Please note that all values here are machine-learned estimates of the indicated method's results, not actual calculations or measurements. Some random noise has been added.

For a system consisting of Ir2Si (Co2Si type) on Ge(111) with an extra Mn atom between lattice sites at the interface (remark: an idealized interface), the ML-estimated DFT-r2SCAN interfacial segregation energy is about -2.37 eV.
The ML-estimated DFT-r2SCAN data give the best-site segregation energy for an extra Na atom between lattice sites placed at the In-on-Ge(111) interface (remark: an idealized interface) as -1.2 eV.
In ML-estimated DFT-r2SCAN, the minimum segregation energy (interface minus semiconductor interior, at the most favourable site) associated with an interface between WSi2 and SiGe(001) containing Al on a host lattice site (remark: an idealized interface) is about -0.8 eV.
When interstitial Ru placed at the YPb2-on-Si(001) interface (remark: an idealized interface) is treated with ML-estimated DFT-r2SCAN, the interface segregation energy (lowest-energy interface site minus semiconductor bulk site) is about -2.1 eV.
Within ML-estimated DFT-r2SCAN, the dopant segregation energy for Te occupying one Si site at the Si(110) face beneath a layer of VN (remark: an idealized interface) comes to about -1.5 eV.
Estimated interfacial segregation energy (energy at the preferred interface site, taking the semiconductor interior as zero) for Yb on Si(001) with a single Be atom replacing Si at the interface (remark: an idealized interface) (ML-estimated DFT-r2SCAN): -1.5 eV.
For F at an interstitial site sitting between the Na (bcc) film and the Si(001) surface (remark: an idealized interface), the ML-estimated DFT-r2SCAN dopant segregation energy (positive if the dopant prefers the semiconductor interior to every interface site) is about -3.59 eV.
With the ML-estimated DFT-r2SCAN functional, the dopant segregation energy (positive if the dopant prefers the semiconductor interior to every interface site) for Al on a host lattice site at the Ir/SiGe(110) interface (remark: an idealized interface) works out to about -1.4 eV.
With exchange and correlation described by ML-estimated DFT-r2SCAN, the bulk-to-interface transfer energy (dopant energy at the best interface site minus that in the semiconductor) for interstitial Ag in the interfacial region of a-ScTaO4/Si(001) (remark: an idealized interface; a learned potential made the glass) is -1.9 eV.
Property: solute segregation energy (energy with the dopant at its preferred interface site less that with it in the semiconductor); system: substitutional Sb at the junction of ErSb and SiGe(110) (remark: an idealized interface); ML-estimated DFT-r2SCAN value: about -2.00 eV.
Modelling the Pd interstitial at the HfRh3/Si(110) interface (remark: an idealized interface) with ML-estimated DFT-r2SCAN, one finds that the best-site segregation energy (interface minus semiconductor interior) is -1.7 eV.
According to ML-estimated DFT-r2SCAN, the interface segregation energy for the HfSi2/Ge(110) interface with a single As atom replacing Ge (remark: an idealized interface) equals about -1.3 eV.
Method: ML-estimated DFT-r2SCAN; property: energy of segregation (dopant at the optimal interface site minus dopant in the semiconductor); structure: the Ni3Ge/Si(110) heterointerface hosting one Sb atom in place of a host Si atom (remark: an idealized interface); value: -0.92 eV.
The table lists the ML-estimated DFT-r2SCAN segregation energy per atom (most stable interface position minus a position inside the semiconductor) for interstitial Pt in the interfacial region of Y3Si5 (AlB2 type with ordered vacancies)/Ge(111) (remark: an idealized interface) as about -4.90 eV.
ML-estimated DFT-r2SCAN predicts the dopant segregation energy for the Hf_i defect at the interface that Ge(111) forms with Pd2Ge (remark: an idealized interface) to be -3.2 eV.
Using ML-estimated DFT-r2SCAN, we find that the interface segregation energy (referenced to the dopant inside the semiconductor, negative if the best interface site attracts it) for interstitial Ni at the junction of a-ScTaO4 and Si(001) (remark: an idealized interface; a learned potential made the glass) is 0.0 eV.
At the ML-estimated DFT-r2SCAN level, the bulk-to-interface segregation energy for an interstitial F atom at the junction of Zn and Ge(001) (remark: an idealized interface) is -1.23 eV.
